A fitted model's guesses:

Task: estimate the ML-r2SCAN+rVV10 result for amorphous tin germanium aluminum oxide (Ge/(Sn+Ge+Al) = 0.32, Al/(Sn+Ge+Al) = 0.29) (remark: a learned potential made the glass).
Answer: formation energy -2.08 eV/atom

Task: estimate the ML-r2SCAN meta-GGA result for amorphous W-Ni-P-B (27 at.% Ni, 10 at.% P and 9 at.% B, balance W) (remark: a learned potential made the glass).
Answer: formation energy 0.09 eV/atom

Q: What does ML-r2SCAN+rVV10 give for amorphous In-Te-La (43 at.% Te and 6 at.% La, balance In) (remark: a learned potential made the glass)?
A: The formation energy is -0.36 eV/atom.

Q: What does ML-r2SCAN+rVV10 give for amorphous titanium hafnium aluminum oxide (Hf/(Ti+Hf+Al) = 0.16, Al/(Ti+Hf+Al) = 0.12) (remark: a learned potential made the glass)?
A: The formation energy is -3.37 eV/atom.

Q: What does ML-r2SCAN+rVV10 give for amorphous B48Si47Li5 oxide (remark: a learned potential made the glass)?
A: The formation energy is -2.76 eV/atom.

Task: estimate the ML-r2SCAN+rVV10 result for amorphous In8Si71Te21 (remark: a learned potential made the glass).
Answer: formation energy 0.11 eV/atom

Q: What does ML-r2SCAN+rVV10 give for amorphous Ge-Se-Sb (33 at.% Se and 23 at.% Sb, balance Ge) (remark: a learned potential made the glass)?
A: The formation energy is -0.01 eV/atom.

Task: estimate the ML-r2SCAN+rVV10 result for amorphous SiAlYON (18.1 at.% Si, 10.8 at.% Al, 9.6 at.% Y, 51.1 at.% O and 10.5 at.% N) (remark: a learned potential made the glass).
Answer: formation energy -2.92 eV/atom